Approximate values from a learned model for known or invented materials (not first-principles results)

At the ML-r²SCAN+rVV10 level, cubic Sc₃InN(110) on an orthorhombic RuP₂(101) substrate (remark: this method failed a lab check) shows an interface separation energy of 3.1 J/m^2.
According to ML-r²SCAN+rVV10, hexagonal Tb(101̄0) on a NaCl-type HoN(100) substrate (remark: this method failed a lab check) has an interface separation energy of 1.7 J/m^2.
According to ML-r²SCAN+rVV10, pyrochlore Gd₂Ti₂O₇(100) on a hexagonal WC(101̄1) substrate (remark: this method failed a lab check) has an interface separation energy of 2.0 J/m^2.
According to ML-r²SCAN+rVV10, tetragonal NbP(103) on a cubic C(100) substrate, lattice match 2 (remark: this method failed a lab check) has an interface separation energy of 3.0 J/m^2.
At the ML-r²SCAN+rVV10 level, pyrite-type CuS₂(110) on a hexagonal LaZn₅(101̄0) substrate (remark: this method failed a lab check) shows an interface separation energy of 3.1 J/m^2.
According to ML-r²SCAN+rVV10, tetragonal WO₃(001) on a cubic ZnS(110) substrate (remark: this method failed a lab check) has an interface separation energy of 0.3 J/m^2.
At the ML-r²SCAN+rVV10 level, hexagonal MoTe₂(0001) on a cubic CdTe(110) substrate (remark: this method failed a lab check) shows an interface separation energy of 0.2 J/m^2.
At the ML-r²SCAN+rVV10 level, tetragonal CuAu(001) on a stannite Cu₂CdGeTe₄(001) substrate (remark: this method failed a lab check) shows an interface separation energy of 1.8 J/m^2.
According to ML-r²SCAN+rVV10, orthorhombic IrSi(011) on a cubic Sc₄C₃(110) substrate (remark: this method failed a lab check) has an interface separation energy of 3.3 J/m^2.
At the ML-r²SCAN+rVV10 level, tetragonal WO₃(001) on a hexagonal ZnS(0001)B [4H polytype] substrate, lattice match 2 (remark: this method failed a lab check) shows an interface separation energy of 0.5 J/m^2.
At the ML-r²SCAN+rVV10 level, cubic BAs(110) on a cubic CuI(110) substrate (remark: this method failed a lab check) shows an interface separation energy of 0.6 J/m^2.
According to ML-r²SCAN+rVV10, trigonal CaZn₂P₂(0001) on a tetragonal Ti₄O₅(001) substrate, lattice match 2 (remark: this method failed a lab check) has an interface separation energy of 1.3 J/m^2.
At the ML-r²SCAN+rVV10 level, trigonal Sb₂Te(0001) on a cubic TaN(100) substrate, lattice match 2 (remark: this method failed a lab check) shows an interface separation energy of 1.0 J/m^2.
According to ML-r²SCAN+rVV10, Cmce BaB2Se6(001) on I-43d Bi4Ge3O12(110) (remark: this method failed a lab check) has an interface separation energy of 0.4 J/m^2.
According to ML-r²SCAN+rVV10, tetragonal ZrO₂(101) on a fcc Cu(111) substrate, lattice match 3 (remark: this method failed a lab check) has an interface separation energy of 1.3 J/m^2.
According to ML-r²SCAN+rVV10, Fm-3m Mg2Si(110) on P-4m2 HgCdTe2(100) [zincblende (110)] (remark: this method failed a lab check) has an interface separation energy of 1.2 J/m^2.